## non-crystalline silicon scandium aluminum magnesium oxide (Si0.76Sc0.11Al0.08Mg0.05O1.855)
ML-DFT-HSE06 results
remark: a learned potential made the glass
estimated E_gap (incl. tail states): 5.78 eV

## non-crystalline Se-Sb-Ga-Te-Al (24 at.% Sb, 20 at.% Ga, 12 at.% Te and 10 at.% Al, balance Se)
ML-r²SCAN+D3 results
remark: a learned potential made the glass
estimated Eg (without band tails): 1.48 eV

## amorphous Si34Sb14Se52
ML-DFT-HSE06 results
remark: a learned potential made the glass
estimated Eg (without band tails): 2.21 eV

## non-crystalline silicon tantalum titanium oxide (Ta/(Si+Ta+Ti) = 0.22, Ti/(Si+Ta+Ti) = 0.07)
ML-DFT-r2SCAN results
remark: a learned potential made the glass
estimated E_gap (incl. tail states): 3.90 eV

## non-crystalline gallium aluminum oxide (Ga0.57Al0.43O1.5)
ML-DFT-HSE06 results
remark: a learned potential made the glass
estimated E_gap (incl. tail states): 4.46 eV

## amorphous Sr85Si15 oxide
ML-DFT-HSE06 results
remark: a learned potential made the glass
estimated E_gap (incl. tail states): 4.06 eV

## non-crystalline Se-Si-Ge (21 at.% Si and 10 at.% Ge, balance Se)
ML-DFT-HSE06 results
remark: a learned potential made the glass
estimated Eg (without band tails): 2.63 eV

## non-crystalline tantalum titanium aluminum oxide (Ta0.87Ti0.09Al0.04O2.415)
ML-DFT-r2SCAN results
remark: a learned potential made the glass
estimated E_gap (incl. tail states): 3.43 eV

## melt-quenched amorphous La2O3-doped SiO2 (3.6 mol% La2O3)
ML-DFT-r2SCAN results
remark: a learned potential made the glass
estimated E_gap (incl. tail states): 4.86 eV

## non-crystalline magnesium silicon aluminum oxide (Si/(Mg+Si+Al) = 0.29, Al/(Mg+Si+Al) = 0.05)
ML-DFT-r2SCAN results
remark: a learned potential made the glass
estimated E_gap (incl. tail states): 3.98 eV

## amorphous Mg63Si37 oxynitride with 12% N
ML-DFT-r2SCAN results
remark: a learned potential made the glass
estimated E_gap (incl. tail states): 3.39 eV

## non-crystalline Te-Ga (27 at.% Ga, balance Te)
ML-DFT-HSE06 results
remark: a learned potential made the glass
estimated Eg (without band tails): 1.37 eV

## non-crystalline silicon aluminum tantalum oxide (Al/(Si+Al+Ta) = 0.23, Ta/(Si+Al+Ta) = 0.23)
ML-DFT-HSE06 results
remark: a learned potential made the glass
estimated E_gap (incl. tail states): 4.96 eV

## melt-quenched amorphous La2O3-doped SiO2 (9.3 mol% La2O3)
ML-DFT-HSE06 results
remark: a learned potential made the glass
estimated E_gap (incl. tail states): 5.87 eV

## amorphous Si77Al23 oxynitride with 16% N
ML-DFT-HSE06 results
remark: a learned potential made the glass
estimated E_gap (incl. tail states): 5.09 eV

## amorphous Sb42Sr39Al19 oxide
ML-DFT-r2SCAN results
remark: a learned potential made the glass
estimated E_gap (incl. tail states): 3.17 eV

## non-crystalline yttrium silicon magnesium oxide (Si/(Y+Si+Mg) = 0.3, Mg/(Y+Si+Mg) = 0.15)
ML-DFT-HSE06 results
remark: a learned potential made the glass
estimated E_gap (incl. tail states): 5.38 eV

## non-crystalline silicon tantalum aluminum oxide (Ta/(Si+Ta+Al) = 0.14, Al/(Si+Ta+Al) = 0.13)
ML-DFT-r2SCAN results
remark: a learned potential made the glass
estimated E_gap (incl. tail states): 3.93 eV

## non-crystalline S-As-Ge (25 at.% As and 13 at.% Ge, balance S)
ML-DFT-HSE06 results
remark: a learned potential made the glass
estimated Eg (without band tails): 2.92 eV

## non-crystalline S-As-Ge-Ta (23 at.% As, 13 at.% Ge and 9 at.% Ta, balance S)
ML-r²SCAN+D3 results
remark: a learned potential made the glass
estimated Eg (without band tails): 1.88 eV

## non-crystalline magnesium silicon aluminum oxide (Mg0.77Si0.17Al0.06O1.2)
ML-DFT-r2SCAN results
remark: a learned potential made the glass
estimated E_gap (incl. tail states): 3.72 eV

## non-crystalline tantalum silicon strontium oxide (Si/(Ta+Si+Sr) = 0.43, Sr/(Ta+Si+Sr) = 0.14)
ML-DFT-r2SCAN results
remark: a learned potential made the glass
estimated E_gap (incl. tail states): 3.92 eV

## amorphous Ge22Si19Se59
ML-DFT-HSE06 results
remark: a learned potential made the glass
estimated Eg (without band tails): 2.40 eV

## non-crystalline strontium silicon yttrium oxide (Si/(Sr+Si+Y) = 0.36, Y/(Sr+Si+Y) = 0.18)
ML-DFT-HSE06 results
remark: a learned potential made the glass
estimated E_gap (incl. tail states): 5.14 eV

## non-crystalline Te-As-Sb-Se-Si (27 at.% As, 19 at.% Sb, 13 at.% Se and 8 at.% Si, balance Te)
ML-r²SCAN+D3 results
remark: a learned potential made the glass
estimated Eg (without band tails): 1.21 eV

## non-crystalline SiAlSrON (18.4 at.% Si, 14.5 at.% Al, 5.4 at.% Sr, 57.4 at.% O and 4.3 at.% N)
ML-DFT-r2SCAN results
remark: a learned potential made the glass
estimated E_gap (incl. tail states): 3.86 eV

## non-crystalline Si-Te-S (31 at.% Te and 21 at.% S, balance Si)
ML-r²SCAN+D3 results
remark: a learned potential made the glass
estimated Eg (without band tails): 1.61 eV

## non-crystalline lanthanum aluminum silicon oxide (Al/(La+Al+Si) = 0.17, Si/(La+Al+Si) = 0.13)
ML-DFT-HSE06 results
remark: a learned potential made the glass
estimated E_gap (incl. tail states): 5.14 eV

## amorphous Si80Al20 oxide
ML-DFT-r2SCAN results
remark: a learned potential made the glass
estimated E_gap (incl. tail states): 4.99 eV

## non-crystalline S-Ge-Te-Si (24 at.% Ge, 19 at.% Te and 15 at.% Si, balance S)
ML-r²SCAN+D3 results
remark: a learned potential made the glass
estimated Eg (without band tails): 1.67 eV

## non-crystalline GaTaYON (24.3 at.% Ga, 8.2 at.% Ta, 4.9 at.% Y, 58.8 at.% O and 3.8 at.% N)
ML-DFT-HSE06 results
remark: a learned potential made the glass
estimated E_gap (incl. tail states): 4.31 eV

## non-crystalline titanium magnesium oxide (Mg/(Ti+Mg) = 0.25)
ML-DFT-r2SCAN results
remark: a learned potential made the glass
estimated E_gap (incl. tail states): 2.88 eV